# A fitted model's guesses for real and hypothetical materials

Q: What does ML-DFT-r2SCAN give for TaV2 on top of AlN(0001)?
A: The specific interface energy γi is 2.2 J/m².

Q: What does ML-DFT-r2SCAN give for PdSn on top of SiGe(110)?
A: The specific interface energy γi is 0.7 J/m².